Estimated by a model fitted to DFT

| Compound | Theory | Remark | Work of separation per unit area [J/m²] |
|---|---|---|---|
| cubic NbN(100) grown on cubic NbIr3(100) | estimated r²SCAN+rVV10 | - | 3.86 |
| Pm-3m ThTe(110) on P4mm BaTiO3(100) | estimated r²SCAN+rVV10 | this method failed a lab check: work of separation | 2.49 |